Predictions of a model fitted to DFT for possibly hypothetical materials:

Zr2Ni on Ga2AsSb(001); ML-r²SCAN; interfacial energy -0.48 J/m2
CdTe(001) covered by LaGa₂; ML-r²SCAN; interfacial energy -0.36 J/m2
Si(001) covered by Nb₃Rh, with H segregated at the interface; ML-r²SCAN; interfacial energy 0.08 J/m2
6H-SiC(0001̄) covered by PdCoO₂; ML-r²SCAN; interfacial energy -3.54 J/m2
Y3Ge5 on GaN(0001); ML-r²SCAN; interfacial energy 0.81 J/m2
Si(001) covered by Lu, with Be segregated at the interface; ML-r²SCAN; interfacial energy -1.45 J/m2
LaPt5 on InAlP2(110); ML-r²SCAN; interfacial energy 0.21 J/m2
Rh2Si on SiGe(110); ML-r²SCAN; interfacial energy 0.34 J/m2
PtSn2 on GaP(110); ML-r²SCAN; interfacial energy 0.88 J/m2
diamond(111) covered by BeCu; ML-r²SCAN; interfacial energy 3.09 J/m2
Si(110) covered by ErAu₂, with As segregated at the interface; ML-r²SCAN; interfacial energy 0.74 J/m2
AlGaN₂(0001) covered by YAu; ML-r²SCAN; interfacial energy 0.50 J/m2
ZnS(001) covered by ScCu₂Ga; ML-r²SCAN; interfacial energy -0.62 J/m2
InGaP₂(001) covered by Sn₄As₃; ML-r²SCAN; interfacial energy 0.45 J/m2
ZnO(0001̄) covered by CrB₂; ML-r²SCAN; interfacial energy 1.16 J/m2
GaP(110) covered by Ca₃Au; ML-r²SCAN; interfacial energy -1.00 J/m2
AlGaN₂(101̄0) covered by Gd₅Si₃; ML-r²SCAN; interfacial energy 0.16 J/m2
CdZnTe₂(110) covered by LaPb₃; ML-r²SCAN; interfacial energy -0.32 J/m2
SiGe(110) covered by Zr; ML-r²SCAN; interfacial energy -1.82 J/m2
In₂AsP(110) covered by LaH₂; ML-r²SCAN; interfacial energy -0.86 J/m2
InAs(110) covered by Pd₂Ge; ML-r²SCAN; interfacial energy 0.73 J/m2
3C-SiC(110) covered by MoN; ML-r²SCAN; interfacial energy -2.05 J/m2
HfSi2 on Ge(001); ML-r²SCAN; interfacial energy 0.68 J/m2
ZrB12 on 6H-SiC(000-1); ML-r²SCAN; interfacial energy 1.37 J/m2
H-terminated diamond(111) covered by K; ML-r²SCAN; interfacial energy -0.70 J/m2
6H-SiC(0001) covered by Y₅Si₃; ML-r²SCAN; interfacial energy 1.53 J/m2
ZnS(001) covered by VAu₂; ML-r²SCAN; interfacial energy 0.80 J/m2
AlGaAs₂(110) covered by Ca₂In; ML-r²SCAN; interfacial energy -0.86 J/m2
SiGe(110) covered by AuZn; ML-r²SCAN; interfacial energy 0.76 J/m2
Si(110) covered by Hf₂Ni, with As segregated at the interface; ML-r²SCAN; interfacial energy -0.16 J/m2
CoAl on InAs(001); ML-r²SCAN; interfacial energy 1.37 J/m2
Ge(001) covered by NiAl; ML-r²SCAN; interfacial energy 1.26 J/m2